A fitted model's guesses (not first-principles results):

Task: estimate the ML-r2SCAN and r2SCAN+rVV10 result for K₂Rb₂TaAgS₉ (space group P-1).
Answer: static dielectric constant κ 7.0

Q: What does ML-r2SCAN, with HSE06's ε∞ give for PtTe16S7O56 (space group Pm)?
A: The static dielectric constant κ is 19.0.

Q: What does ML-HSE06 give for Zn₂HfO₄ (space group C2/m)?
A: The static dielectric constant κ is 15.2.

Q: What does ML-r2SCAN and r2SCAN+rVV10 give for ZnInAlTe₂Se₂ (space group P1)?
A: The static dielectric constant κ is 10.2.